{"formula": "a-HfO2-Y2O3 (molar ratio 91.3:8.7)", "xc": "ML-r2SCAN+rVV10", "remark": "a learned potential made the glass", "ΔEf [eV per atom]": -3.76}
{"formula": "amorphous Zr71Pb23Mo6 oxide", "xc": "ML-r2SCAN+rVV10", "remark": "a learned potential made the glass", "ΔEf [eV per atom]": -3.14}
{"formula": "amorphous Si76Al15Ti9 oxynitride with 35% N", "xc": "ML-r2SCAN+rVV10", "remark": "a learned potential made the glass", "ΔEf [eV per atom]": -2.27}
{"formula": "a-SiO2-CaO-Li2O-Nb2O5 (molar ratio 42.8:31.4:15.7:10.1)", "xc": "ML-r2SCAN+rVV10", "remark": "a learned potential made the glass", "ΔEf [eV per atom]": -2.99}
{"formula": "amorphous Si71Fe15Ge14 oxide", "xc": "ML-r2SCAN+rVV10", "remark": "a learned potential made the glass", "ΔEf [eV per atom]": -2.70}
{"formula": "a-ZnO-Al2O3-WO3 (molar ratio 76.1:8.7:15.2)", "xc": "ML-r2SCAN+rVV10", "remark": "a learned potential made the glass", "ΔEf [eV per atom]": -2.01}
{"formula": "a-Sc2O3-ZrO2 (molar ratio 56.2:43.8)", "xc": "ML-r2SCAN+rVV10", "remark": "a learned potential made the glass", "ΔEf [eV per atom]": -3.75}
{"formula": "a-ZnO-SiO2-SnO2 (molar ratio 53:32:15)", "xc": "ML-r2SCAN+rVV10", "remark": "a learned potential made the glass", "ΔEf [eV per atom]": -2.13}
{"formula": "amorphous W79Al21", "xc": "ML-r2SCAN meta-GGA", "remark": "a learned potential made the glass", "ΔEf [eV per atom]": 0.30}
{"formula": "amorphous Co69C17B14", "xc": "ML-r2SCAN meta-GGA", "remark": "a learned potential made the glass", "ΔEf [eV per atom]": 0.18}
{"formula": "a-MgO-SiO2 (molar ratio 90:10)", "xc": "ML-r2SCAN+rVV10", "remark": "a learned potential made the glass", "ΔEf [eV per atom]": -2.89}
{"formula": "a-Si0.75N0.17H0.08 (ρ = 2.498 g/cm³)", "xc": "ML-r2SCAN+rVV10", "remark": "a learned potential made the glass", "ΔEf [eV per atom]": -0.08}